Machine-learning estimates, not calculations

Task: estimate the ML-predicted HSE06 result for C on O's site next to interstitial K in monoclinic ZrO2 (space group P21/c) (remark: shallow levels aren't counted).
Answer: transition level below conduction band (+4/+3) 2.47 eV

Task: estimate the ML-predicted r2SCAN result for Zn-vacancy-assisted migration of Zn-site Lu in ZnTe (zinc telluride) (-1 charge state).
Answer: migration barrier 1.47 eV

Task: estimate the ML-estimated HSE06 result for a defect pair of a Fe dopant on a Hf site and a Te dopant on an O site in monoclinic hafnium dioxide (remark: shallow levels aren't counted).
Answer: transition level above valence band (+1/-1) 2.37 eV

Q: What does surrogate HSE06 give for As on Zr's site next to Li on Zr's site in HfZrO4 (space group Pc) (an ordered alloy) (remark: shallow levels aren't counted)?
A: The transition level above valence band (-2/-4) is 3.87 eV.